Properties predicted by machine learning for known or invented materials.

1. Ti2ZrNb (Cmcm), (010) surface: ML-DFT-PBEsol surface formation energy 1.96 J m⁻²
2. Al0.75Ga0.25As/Si0.3125Ge0.6875 on GaAs(001): ML-HSE06 with spin–orbit coupling (remark: this method failed a lab check) CBO (Si0.3125Ge0.6875 relative to Al0.75Ga0.25As) -0.19 eV
3. Cu3AgS2 (#72), V_Cu: ML-hybrid DFT (HSE06) (remark: further charges may be stable) transition level ε(-/0) measured from the VBM 0.03 eV
4. ZnCd2Se3 (#44), Sm_Cd: ML-hybrid DFT (HSE06) (remark: further charges may be stable; 4f levels left out) transition level ε(0/+) measured from the VBM 1.71 eV
5. 51.5Bi2O3·25.8TiO2·22.7ZrO2 glass: ML-r2SCAN with HSE06's shift (remark: a learned potential made the glass; this method failed a lab check) predicted Tauc bandgap Eg 3.37 eV
6. CdSi4N2H4Cl2 (#12): ML-r2SCAN+rVV10 bulk modulus B0 26.0 GPa
7. Ti4C(010) (#12): an ML model of the study of adsorption in HSE06+D4 (starting from r2SCAN's structures) HSE06-D4 Ead of H -1.45 eV
8. Cd0.25Mg0.75S/Hg0.1875Mg0.8125S on GaAs(001): ML-HSE06 with spin–orbit coupling (remark: this method failed a lab check) VBO (Cd0.25Mg0.75S relative to Hg0.1875Mg0.8125S) -0.18 eV
9. Rh4FeTi3 (#12): ML-DFT (r2SCAN) plasma frequency 3.31 eV
10. Hf2TiGeTe8 (R-3): ML-DFT (r2SCAN) clamped-ion dielectric permittivity ε(∞) 16.7
11. MgY(001) (#62): ML-DFT (r2SCAN) work function φ 3.26 eV
12. Pd2AlYSe5 (#25): ML-r2SCAN+rVV10 heat of formation -1.00 eV atom⁻¹